Estimates, from a fitted model

For each compound: ML-estimated formation enthalpy per atom [eV/atom]; ML-estimated bulk modulus [GPa]; ML-estimated Debye temperature [kelvin]
Li2Cr2S7, -0.87, 37.3, 340
AgBi15, 0.04, 41.8, 110
Au2SO2 (#164), -0.46, 42.1, 160
V5Rh3, -0.27, 222, 400
Mn5Si2O12, -2.34, 132, 540
BrEu3Te4, -1.71, 39.4, 170
Ga1.95Fe0.05O3, -2.23, 194, 560
SbS, -0.27, 26.8, 200
Cs2AgLuBr6, -1.87, 21.9, 130
HfPbBrNO6, -1.48, 43.3, 230
NaTbF4, -3.99, 78, 380
NbAl1.65Zn0.35 (#194), -0.41, 145, 510
Au2FAl, -1.03, 104, 170
LaRhGe, -0.95, 96, 230
NiPb (#225), -0.03, 95, 200
TiRh2, -0.62, 219, 360
B2Se3, -0.23, 18.3, 200
Mn0.92Ga0.08Zn3, -0.09, 96, 350
Tl2Cd2Ga8Te7Se8, -0.58, 31.8, 190
Fe3CuPdO6, -1.36, 157, 420
CsSi7, -0.07, 81, 430
KNb3CuS9 (#30), -1.03, 42.9, 260
Ho3Al5O12, -3.67, 190, 640
Y2Ti3NCl15, -2.02, 15.9, 200